Surrogate-model predictions

Q: What does estimated r²SCAN+rVV10 give for Ir(111) on Ag(110)?
A: The work of separation (WoS) is 2.92 J m-2.

Q: What does estimated r²SCAN+rVV10 give for Pt2Ge3(100) on SrMg2Bi2(10-11) (remark: this method failed a lab check: work of separation)?
A: The work of separation (WoS) is 1.29 J m-2.

Q: What does estimated r²SCAN+rVV10 give for Zr3AlN(010) on Cu2HgGeS4(110) (remark: this method failed a lab check: work of separation)?
A: The work of separation (WoS) is 3.49 J m-2.

Q: What does estimated r²SCAN+rVV10 give for HfRu(110) on Ca3WO6(10-1) (remark: this method failed a lab check: work of separation)?
A: The work of separation (WoS) is 2.58 J m-2.

Task: estimate the estimated r²SCAN+rVV10 result for Fm-3m ZrN(100) on Pm-3m TiIr3(110).
Answer: work of separation (WoS) 3.42 J m-2

Task: estimate the estimated r²SCAN+rVV10 result for InP(110) on InSb(110).
Answer: work of separation (WoS) 0.65 J m-2

Task: estimate the estimated r²SCAN+rVV10 result for K2S(111) on Ga4GeO8(20-1).
Answer: work of separation (WoS) 0.49 J m-2

Q: What does estimated r²SCAN+rVV10 give for β-Co(110) on Ba3SnO(110)?
A: The work of separation (WoS) is 1.37 J m-2.

Q: What does estimated r²SCAN+rVV10 give for AuSn4(001) on Bi2Te3(0001) (remark: this method failed a lab check: work of separation)?
A: The work of separation (WoS) is 0.37 J m-2.

Task: estimate the estimated r²SCAN+rVV10 result for NiGe(101) on PtTe(0001).
Answer: work of separation (WoS) 1.42 J m-2

Q: What does estimated r²SCAN+rVV10 give for FeAs2(101) on Pb2ZrTiO6(110) [perovskite (100)]?
A: The work of separation (WoS) is 1.15 J m-2.

Task: estimate the estimated r²SCAN+rVV10 result for ZrH2(101) on SiO2(110) (I-42d) (remark: this method failed a lab check: work of separation).
Answer: work of separation (WoS) 1.39 J m-2

Q: What does estimated r²SCAN+rVV10 give for La(111) on Sr-ended SrSnO3(010) (orthorhombic perovskite structure) (remark: this method failed a lab check: a work of adhesion's change between two substrates)?
A: The interfacial cleavage energy is 1.44 J m-2.

Q: What does estimated r²SCAN+rVV10 give for F-43m AlSb(100) on Pnnm PtO2(110)?
A: The work of separation (WoS) is 3.36 J m-2.

Task: estimate the estimated r²SCAN+rVV10 result for Pd7Se4(010) on ThN(100).
Answer: work of separation (WoS) 2.82 J m-2

Task: estimate the estimated r²SCAN+rVV10 result for V(110) deposited on HfO2(111) (baddeleyite type) (remark: this method failed a lab check: a work of adhesion's change between two substrates).
Answer: interfacial cleavage energy 2.44 J m-2